A fitted model's guesses for materials that may not exist.

## monoclinic Li2Ca2NdYF12 in Pc
ML-r2SCAN + spin-orbit coupling results
conduction spin splitting: 0.8 meV